Q: What does ML-r²SCAN+rVV10 give for the point defect Va_{Au}^{0} in AuS9Ta6 (C2/m, no. 12) (Au-rich limit)?
A: The formation energy is 0.1 eV.

Q: What does ML-PBEsol give for the (02-21) facet of AgBa3Pt8 (R3m, no. 160)?
A: The work function is 3.4 eV.

Q: What does ML-r²SCAN+rVV10 give for amorphous La93P7 oxide (remark: a learned potential made the glass)?
A: The formation energy is -3.6 eV/atom.

Q: What does ML-r²SCAN+rVV10 give for amorphous TiAlOxNy (Ti:Al = 67:33, O:N = 46:54) (remark: a learned potential made the glass)?
A: The Young's modulus is 168 GPa.

Q: What does ML-HSE06 with spin–orbit coupling give for Si0.75Ge0.25/Si on InP(001) (remark: this method failed a lab check)?
A: The electron barrier from the first layer into the second is -0.1 eV.

Q: What does ML-r²SCAN with HSE06's shift give for amorphous Ge0.53As0.05Te0.31S0.11 (remark: a learned potential made the glass; this method failed a lab check)?
A: The predicted Tauc gap is 0.4 eV.

Q: What does ML-r2SCAN give for Au4Hf2Sc4Y (P1, no. 1)?
A: The plasma frequency is 1.8 eV.

Q: What does ML-r²SCAN+rVV10 give for C2H8N2S2Be2 (Pbca, no. 61)?
A: The hole mass is 2.4 m_e.

Task: estimate the ML-r2SCAN result for the (In_Zn + Zn_In) defect complex in BaIn2Zn2 (P4/nmm, no. 129) (charge: 0).
Answer: energy to exchange two nearby atoms 0.1 eV

Task: estimate the ML-r2SCAN result for MoCrMn (Imma).
Answer: plasma frequency 2.7 eV

Q: What does ML-r2SCAN give for Li4O6SbTl (C2, no. 5)?
A: The predicted band gap is 2.6 eV.

Q: What does ML-PBEsol give for the (0001) facet of Ni3Pt2 (R-3m, no. 166)?
A: The work function is 5.3 eV.